At the ML-r2SCAN+rVV10 level, bilayer InSiCl3 (remark: this method failed a lab check) shows a work of separation W_sep of 0.19 J m⁻².
At the ML-DFT (r2SCAN) level, NaBa2C2N2H (space group No. 139) shows a shear modulus μ of 23 GPa.
According to ML-r2SCAN+rVV10 with HSE06 band edges, the V_S defect in PdS4W (space group No. 38) (in the growth that favours it most) (remark: further charges may be stable) has a ΔH_f (E_F = E_VBM + E_g/2) of 1.7 eV.
According to ML-DFT (r2SCAN), Co8Ga18Pt3Ti31 (space group No. 123) (remark: without LO-TO splitting) has a maximum zone-center phonon frequency (no LO-TO splitting) of 343 cm-1.